film of La3Ti on a-HfO2 by ML-r²SCAN (remark: a learned potential made the glass) -> rigid work of separation 3.3 J m⁻²
Mg6Tc3Ni2Ir9O4 (Aea2), (110) surface by ML-r²SCAN -> surface energy γ 1.9 J m⁻²
AgAl3As2Te2 (P-4m2), strontium atom occupying a silver lattice site (Sr_Ag) by ML-HSE (remark: further charges may be stable) -> charge-state transition level (1+/0) referenced to the VBM 1.5 eV
body-centered tetragonal indium(110) deposited on trigonal praseodymium(III) oxide (0001) by ML-r2SCAN+rVV10 (remark: this method failed a lab check) -> work of separation W_sep 0.6 J m⁻²
AgCd2AlS4 (I-42m), Cd vacancy, in the growth that favours it most by ML-r2SCAN with HSE06 band edges (remark: further charges may be stable) -> defect formation energy E^f for a mid-gap Fermi level 1.6 eV
Y(PoO3)F (P21/m), F vacancy by ML-HSE (remark: further charges may be stable) -> charge-state transition level (1+/0) referenced to the VBM 3.5 eV
β-AlGaO3/β-Al1.5Ga0.5O3 on β-In0.25Ga1.75O3(010) by an ML model of a dielectric-dependent hybrid+SOC (remark: this method failed a lab check) -> conduction band discontinuity ΔEc (positive if higher in β-Al1.5Ga0.5O3) 0.4 eV
PbCdS2 (lead cadmium sulfide) (R-3m) by ML-r2SCAN+rVV10 -> average electron effective mass 0.25 m_0
Na3AsSe4 (I-43m) by ML-r2SCAN+rVV10 -> shear elastic modulus 7 GPa
intermetallic LaAg3Zn2 (P6/mmm) by ML-r²SCAN -> estimated bandgap energy 0.0 eV
amorphous Zr72Na17Al11 oxide by ML-r2SCAN+rVV10 (remark: a learned potential made the glass) -> density ρ 4.9 g/cc
RbAgCdS2 (rubidium silver cadmium sulfide) (Cmme) by ML-r2SCAN+rVV10 -> average electron effective mass 0.4 m_0
Ca2GeO4Sn (Cm) by ML-HSE -> estimated bandgap energy 1.8 eV
CFe2SiSr(111) slab (Cmcm) by ML-r2SCAN+rVV10 -> surface energy γ 1.6 J m⁻²
Tm2Ru3Ge5 (Ibam), (101) surface by ML-r²SCAN -> work function φ 4.3 eV
CaHg2O3 (calcium mercury oxide) (P63/mcm), (10-10) surface plane by ML-r²SCAN -> ionisation energy 5.6 eV
amorphous SiO2/HfO2 with an oxide layer of 75% Eu and 25% Na by ML-r²SCAN (remark: a learned potential made the glass; this method failed a lab check; the HfO2 is largely crystalline) -> threshold-voltage change (ΔVTH) -0.79 V
LaSiOxNy glass (La:Si = 56:44, O:N = 84:16) by ML-HSE (remark: a learned potential made the glass) -> estimated bandgap with tail states 4.5 eV
amorphous Zn37Hf35Si28 oxide by ML-r2SCAN+rVV10 (remark: a learned potential made the glass) -> formation energy relative to the pure elements -2.9 eV/atom
AlCaMg2O8TaZn (P-4) by ML-HSE -> high-frequency dielectric constant 3.5
BaO16P4Si2 (P21/c), at 300 K by ML-r2SCAN+U -> isotope-pure lattice thermal conductivity (LTC) 2.2 W/(m·K)
BeTe (beryllium telluride) (Pnnm), interstitial tellurium diffusion, ion charge: 1, path: the easiest by ML-r2SCAN+rVV10 on a learned potential's paths -> migration energy 0.1 eV
stack of two V2CS2 monolayers by ML-r2SCAN+rVV10 (remark: this method failed a lab check) -> ideal work of separation 0.40 J m⁻²
Ti5W7O20(PO4)8 (P-1), temperature: 300 by ML-r²SCAN -> lattice contribution to the thermal conductivity at room temperature (directional average, single isotope per element, r2SCAN + BTE) 1.9 W/(m·K)
Al2O5Si(10-1) slab (C2/c) by ML-r²SCAN -> ionisation energy 7.4 eV
intermetallic Th4Zn3Cd2Hg (P-6m2) by ML-r2SCAN+rVV10 -> shear elastic modulus 32 GPa
Sc2SnGe (scandium tin germanide) (P63/mmc), (20-23) surface plane by ML-r²SCAN -> surface energy γ 1.1 J m⁻²
Ca5In2Te6 (calcium indium telluride) (P1) by ML-r²SCAN -> formation energy -1.5 eV/atom
BBaBiS4 (P21/m) by ML-HSE -> estimated bandgap energy 2.4 eV
TbCoAl4Ge2 (terbium cobalt aluminum germanide) (R-3m) by ML-r²SCAN -> formation energy -0.5 eV/atom
SrSnO3/AgNb0.25Sb0.75O3 on NaNbO3(001) by an ML model of a dielectric-dependent hybrid+SOC (remark: this method failed a lab check) -> conduction band discontinuity ΔEc (positive if higher in AgNb0.25Sb0.75O3) -1.4 eV
rhombohedral RbHoO2(0001) on top of orthorhombic potassium cuprate(III) (110) by ML-r2SCAN+rVV10 with HSE06 band edges (remark: 4f levels left out) -> valence band discontinuity ΔEv (positive if higher in RbHoO2) 1.4 eV